Surrogate-model predictions

surrogate r2SCAN+rVV10 predicts that Ni3Si(111) [Pm-3m] on top of TiGe2(001) [Fddd] has a work of separation of 4 J m-2.

surrogate r2SCAN+rVV10 predicts that Pnma PtGe(011) on P4/mmm CoPt(100) has a work of separation of 3.03 J m-2.

surrogate r2SCAN+rVV10 predicts that Sc2C(01-11) [P-3m1] on top of Ta5B6(010) [Cmmm] has a work of separation of 3.97 J m-2.

surrogate r2SCAN+rVV10 gives NbSe2(0001) [P63/mmc] on top of Na3As(0001) [P63/mmc] (remark: this method failed a lab check: work of separation) a work of separation of 0.75 J m-2.

surrogate r2SCAN+rVV10 gives TaRu(101) [P4/mmm] on top of ScPd3(110) [Pm-3m] a work of separation of 4.01 J m-2.

surrogate r2SCAN+rVV10 gives AlB2(10-11) [P6/mmm] on top of GaSb(100) [F-43m] (remark: this method failed a lab check: work of separation) a work of separation of 1.23 J m-2.

surrogate r2SCAN+rVV10 gives Mo2N(001) [I41/amd] on top of Fe(100) [Im-3m] a work of separation of 3.56 J m-2.

surrogate r2SCAN+rVV10 predicts that AlN(10-10) [P63mc] on top of MgWO4(010) [P2/c] has a work of separation of 1.95 J m-2.

surrogate r2SCAN+rVV10 gives TaN(10-10) [P-62m] on top of Bi(0001) [R-3m] a work of separation of 1.52 J m-2.

surrogate r2SCAN+rVV10 gives NiMnSb(111) [F-43m] on top of TaSi2(0001) [P6422] a work of separation of 3.33 J m-2.

surrogate r2SCAN+rVV10 predicts that Ta2N(11-2-1) [P-31m] on top of Hf2Ge(112) [I4/mcm] has a work of separation of 3.58 J m-2.

surrogate r2SCAN+rVV10 predicts that Fm-3m Fe3Al(100) on Fd-3m Ge(110) (remark: this method failed a lab check: work of separation) has a work of separation of 3.07 J m-2.

surrogate r2SCAN+rVV10 gives Ti5Si4(001) [P41212] on top of Pt3Te4(0001) [R-3m] a work of separation of 1.8 J m-2.

surrogate r2SCAN+rVV10 predicts that Amm2 BaTiO3(100) on P42/nmc HfO2(001) has a work of separation of 1.65 J m-2.

surrogate r2SCAN+rVV10 gives Nb6C5(021) [C2/m] on top of Nb(110) [Im-3m] a work of separation of 4.17 J m-2.

surrogate r2SCAN+rVV10 predicts that CoSn2(101) [I4/mcm] on top of Ti4O5(101) [I4/m] has a work of separation of 2.58 J m-2.